{"formula": "CaV2I6", "sg": "P-31m", "case": "at 300 K", "xc": "ML-r2SCAN+U", "isotopically pure lattice thermal conductivity [W/m-K]": 2.2}
{"formula": "Cs8Rb7LiV8S24", "sg": "P-1", "case": "at 300 K", "xc": "ML-r2SCAN+rVV10", "isotopically pure lattice thermal conductivity [W/m-K]": 0.4}
{"formula": "CsZnPO4", "sg": "Pnma", "xc": "ML-r2SCAN+rVV10", "isotopically pure average lattice thermal conductivity at 300 K (r2SCAN, BTE) [W/m-K]": 0.9}
{"formula": "SiSnMoRuO8", "sg": "P-1", "case": "at 300 K", "xc": "ML-r2SCAN+U", "isotopically pure lattice thermal conductivity [W/m-K]": 18}
{"formula": "Na2Ga4O7", "sg": "P-6", "case": "temperature: 300", "xc": "ML-r2SCAN", "isotopically pure average lattice thermal conductivity at 300 K (r2SCAN, BTE) [W/m-K]": 3.1}
{"formula": "Ba3Nb13Ag4NO36", "sg": "Fddd", "xc": "ML-r2SCAN", "isotopically pure average lattice thermal conductivity at 300 K (r2SCAN, BTE) [W/m-K]": 1.7}
{"formula": "BiSc(LaO3)2", "sg": "R-3", "case": "at 300 K", "xc": "ML-r2SCAN", "isotopically pure lattice thermal conductivity [W/m-K]": 1.7}
{"formula": "SrLaCuN2", "sg": "Cmcm", "xc": "ML-r2SCAN", "isotopically pure average lattice thermal conductivity at 300 K (r2SCAN, BTE) [W/m-K]": 5}
{"formula": "Sr3AlN3", "sg": "P21/c", "case": "temperature: 300", "xc": "ML-r2SCAN", "isotopically pure average lattice thermal conductivity at 300 K (r2SCAN, BTE) [W/m-K]": 2.4}
{"formula": "AgMgBTe3", "sg": "P-1", "case": "temperature: 300", "xc": "ML-r2SCAN+rVV10", "isotopically pure average lattice thermal conductivity at 300 K (r2SCAN, BTE) [W/m-K]": 0.9}
{"formula": "LuSbSe3", "sg": "P21/m", "xc": "ML-r2SCAN+D4", "isotopically pure average lattice thermal conductivity at 300 K (r2SCAN, BTE) [W/m-K]": 3.1}
{"formula": "Pr2Be2O5", "sg": "C2/c", "xc": "ML-r2SCAN", "isotopically pure average lattice thermal conductivity at 300 K (r2SCAN, BTE) [W/m-K]": 2.6}
{"formula": "Ba4ZrAs4", "sg": "P21/c", "xc": "ML-r2SCAN", "isotopically pure average lattice thermal conductivity at 300 K (r2SCAN, BTE) [W/m-K]": 0.8}
{"formula": "BaRu2H6", "sg": "P41212", "case": "at 300 K", "xc": "ML-r2SCAN+rVV10", "isotopically pure lattice thermal conductivity [W/m-K]": 5}
{"formula": "Be2Ga2O5", "sg": "Imm2", "case": "temperature: 300", "xc": "ML-r2SCAN", "isotopically pure average lattice thermal conductivity at 300 K (r2SCAN, BTE) [W/m-K]": 27}
{"formula": "Al2Sb2Ir2O11", "sg": "Pmmn", "case": "at 300 K", "xc": "ML-r2SCAN", "isotopically pure lattice thermal conductivity [W/m-K]": 19}